Throughout this document, values are a machine-learned model's estimates of what the named functional would produce, not calculations or measurements. Some random noise has been added.

The ML-HSE06 data give the binding energy Eb for neutral pair from neutral constituents (isolated defects minus complex) for the O_{i}-H_{O} associate in anatase TiO2 as 3.14 eV.
The predicted binding energy (positive if they attract) (between neutral defects) for a complex of the Ru interstitial and a substitutional Pd dopant (Ruᵢ–Pd_{Ge}) in germanium, using ML-HSE06, is about 1.83 eV.
For the best-site segregation energy of an extra N atom between lattice sites at the interface of silicon (001) with an overlayer of hafnium titanate (remark: an idealized interface; a learned potential made the glass), ML-r2SCAN yields -1.44 eV.
When an interstitial Ru atom placed at the tungsten disilicide-on-SiGe (001) interface (remark: an idealized interface) is treated with ML-r2SCAN, the bulk-to-interface transfer energy (dopant energy at the best interface site minus that in the semiconductor) is -2.7 eV.
Applied to Pd_{Zr}-Pdᵢ in baddeleyite (O₂Zr), ML-HSE06 gives the binding energy of the complex (neutral defects, positive = bound) as 5.2 eV.
For In on Si's site next to interstitial Ta in 4H-SiC (P63mc), the binding energy for neutral defects (positive = bound) expected from ML-HSE06 is about 2.8 eV.
For an extra Ni atom between lattice sites at the buried interface of Hf5Ge3-covered silicon (001) (remark: an idealized interface), we find the ML-r2SCAN dopant segregation energy (positive if the dopant prefers the semiconductor interior to every interface site) to be -1.84 eV.
When the zirconium–vacancy complex (Zr_Ce–Va_O) in ceria (CeO2) (#225) is treated with ML-HSE06, the binding energy (positive if they attract) (between neutral defects) is 0.69 eV.
ML-HSE06 puts the binding energy (positive if they attract) (between neutral defects) for a complex of the Ti interstitial and a N self-interstitial in β-silicon nitride at 5.16 eV.
ML-HSE06 predicts the association energy (neutral pair from neutral constituents, positive = bound) for an interstitial cobalt atom paired with an interstitial sodium atom in zincblende cadmium telluride to be 1.3 eV.
With ML-r2SCAN, the interfacial segregation energy for one C atom in place of a host Si atom at the junction of cadmium (hcp) and silicon (110) (remark: an idealized interface) is -0.61 eV.
ML-HSE06 | a vacancy of Si next to interstitial Ni in diamond cubic Si (Fd-3m) | binding energy (positive if they attract) (between neutral defects) | 3.5 eV
Result for the Zr interstitial added to the vacancy-dopant cluster N4V in diamond cubic Si (No. 227) (remark: all defects neutral), ML-HSE06 level, stepwise interstitial binding energy: 1.3 eV.
For the segregation energy for Ga on a host lattice site at the interface that germanium (001) forms with Y5Si3 (remark: an idealized interface), the ML-r2SCAN value is -0.7 eV.
For the pairing energy (neutral defects, energy released on pairing) for the Sc_Ge–Ga_Ge complex in zinc-blende SiGe (modeled as an ordered alloy), the ML-HSE06 value is about 0.2 eV.
